Machine-learning estimates, not calculations

Calculations on Pm-3n Nb3Sn(110) on Fd-3m Bi2Ir2O7(110) with ML-estimated r²SCAN+rVV10 yield a work of separation per unit area of 5.08 J/m². With ML-estimated r²SCAN+rVV10, we obtain for the rhombohedral AgScO₂(011̄2)/tetragonal BaHI(001) interface a work of separation per unit area of 0.3 J/m². Calculations on Bi(0001) on ZnWO4(010) (wolframite structure) with ML-estimated r²SCAN+rVV10 (remark: this method failed a lab check: a work of adhesion's change between two substrates) yield an interface separation energy of 0.32 J/m². With ML-estimated r²SCAN+rVV10, we obtain for the hexagonal NbSe₂(0001)/monoclinic TaSb₂(201̄) interface a work of separation per unit area of 0.59 J/m². With ML-estimated r²SCAN+rVV10, we obtain for the hexagonal BaAg₅(112̄1)/Chevrel-phase Mo₃Te₄(101̄1) interface a work of separation per unit area of 1.36 J/m². Calculations on the orthorhombic La₃TaO₇(110)/trigonal CaZn₂P₂(0001) interface with ML-estimated r²SCAN+rVV10 yield a work of separation per unit area of 1.39 J/m². With ML-estimated r²SCAN+rVV10, we obtain for Fd-3m LiZn(111) on Fm-3m Pt(111) a work of separation per unit area of 3.26 J/m². With ML-estimated r²SCAN+rVV10, we obtain for the orthorhombic TaNi₃(001)/hexagonal Hf₂S(0001) interface a work of separation per unit area of 4.69 J/m². With ML-estimated r²SCAN+rVV10, we obtain for the hexagonal Hf(0001)/tetragonal Cr₅B₃(001) interface a work of separation per unit area of 5.18 J/m². With ML-estimated r²SCAN+rVV10, we obtain for the tetragonal ZrH₂(101)/loellingite FeAs₂(010) interface (remark: this method failed a lab check: work of separation) a work of separation per unit area of 1.82 J/m². With ML-estimated r²SCAN+rVV10, we obtain for Fm-3m Na2O(111) on Fd-3m Ag2MoO4(111) a work of separation per unit area of 0.84 J/m². Calculations on Fm-3m Co2MnGa(111) on Pm-3m NdCd(110) with ML-estimated r²SCAN+rVV10 yield a work of separation per unit area of 3.14 J/m². Calculations on the orthorhombic SrBi₂Ta₂O₉(100)/tetragonal Sr₂TiO₄(001) interface with ML-estimated r²SCAN+rVV10 yield a work of separation per unit area of 1.47 J/m². With ML-estimated r²SCAN+rVV10, we obtain for the cubic Ca(111)/body-centered cubic K(111) interface a work of separation per unit area of 0.49 J/m². With ML-estimated r²SCAN+rVV10, we obtain for Pnma SrNbO3(100) on Fm-3m Co2MnGa(110) a work of separation per unit area of 2.77 J/m². Calculations on the cubic LaMg(110)/hexagonal Be(101̄0) interface with ML-estimated r²SCAN+rVV10 yield a work of separation per unit area of 2.48 J/m². Calculations on the hexagonal close-packed Os(101̄1)/Chevrel-phase Mo₃Te₄(101̄1) interface with ML-estimated r²SCAN+rVV10 yield a work of separation per unit area of 2.35 J/m². Calculations on Ce(001) on Y2Si2O7(110) (thortveitite structure) with ML-estimated r²SCAN+rVV10 (remark: this method failed a lab check: a work of adhesion's change between two substrates) yield an interface separation energy of 1.28 J/m². Calculations on W(110) on SiC(10−10) (4H structure) with ML-estimated r²SCAN+rVV10 (remark: this method failed its lab check) yield an interface separation energy of 3.87 J/m². With ML-estimated r²SCAN+rVV10, we obtain for the rhombohedral Bi₃Se₄(0001)/hexagonal Ti₂InN(0001) interface a work of separation per unit area of 3.62 J/m². With ML-estimated r²SCAN+rVV10, we obtain for the SiO₂(001) (P4₁2₁2)/monoclinic BiVO₄(010) interface a work of separation per unit area of 2.25 J/m². With ML-estimated r²SCAN+rVV10, we obtain for the cubic ZrB₁₂(100)/orthorhombic ZnGeN₂(010) interface (remark: this method failed a lab check: work of separation) a work of separation per unit area of 3.55 J/m². With ML-estimated r²SCAN+rVV10, we obtain for the monoclinic Nb₂Se₃(101̄)/orthorhombic Ca₂SnO₄(101) interface (remark: this method failed a lab check: work of separation) a work of separation per unit area of 0.95 J/m². With ML-estimated r²SCAN+rVV10, we obtain for P4/mcc NbTe4(100) on Fm-3m LaP(100) (remark: this method failed a lab check: work of separation) a work of separation per unit area of 0.68 J/m².